These calculated values have been blurred a little, so none is exact.

The work per unit area to separate the interface into two free surfaces that approximate r2SCAN+rVV10 assigns to palmierite-type Ba₃P₂O₈(0001)/rhombohedral Bi₂Te₂S(0001) is about 0.00 J m⁻².
The approximate r2SCAN+rVV10 reversible work per unit area to separate the interface into two free surfaces for a Rh(001)/Li₃PO₄(110) stack (remark: this method failed a lab check: a work of adhesion's change between two substrates) is 0.13 J m⁻².
Next is the Y_Zr-Ti_Hf associate in hafnium zirconium oxide (HfZrO₄) (Pc, alloy in an ordered configuration), where approximate PBE0 puts the binding energy E_b for Ti_Hf× + Y_Zr× → (Ti_Hf-Y_Zr)× (positive means attraction) at about 0.16 eV.
The segregation energy normalised per defect for a (21-30) grain boundary in Ru with its tight atom taken out, according to approximate r2SCAN (Ansatz, relaxing), is about -3.02 eV.
